* BaAg₂ZnF₆ [P6₃/mmc]: ML-DFT (r2SCAN) effective mass of electrons 0.5 m_0
* amorphous tantalum germanium titanium oxide (Ta₀.₄₈Ge₀.₃₅Ti₀.₁₇O₂.₂₄): ML-r2SCAN+rVV10 (remark: a learned potential made the glass) elastic modulus (E) 79 GPa
* Ca₂Si₃O₈ [C2/m]: ML-r2SCAN, quasi-harmonic to first order mean linear thermal expansion coefficient at room temperature from r2SCAN 8 10⁻⁶/K
* AgSbPtO₄ (110) surface [Imma]: ML-r2SCAN+U surface energy σ 0.8 J/m^2
* a-Si-Te-Ge-Se (25 at.% Te, 17 at.% Ge and 16 at.% Se, balance Si): ML-DFT (r2SCAN) (remark: a learned potential made the glass) static dielectric constant 14
* rhombohedral La₄Ti₃O₁₂(0001)/tetragonal ZnSnP₂(101): ML-r2SCAN+rVV10 with HSE06 band edges Ev(La₄Ti₃O₁₂) - Ev(ZnSnP₂) -2.5 eV
* palladium ditelluride (PdTe₂) [P6₃/mmc], pair of Pd_Te and Te_Pd antisite defects, charge: 0: ML-r2SCAN+rVV10 site-exchange energy for two neighboring atoms 2.0 eV
* FeSiPd [Cmcm], (001) surface: ML-DFT (r2SCAN) work function Φ 4.5 eV